A fitted model's guesses for materials that may not exist:

Compound & Space group & Theory & Electron effective mass m$_n$* (density of states) [m_e] \\
\hline
Li$_2$Co(TaO$_4$)F & #62 & ML-r2SCAN+U & 11.9 \\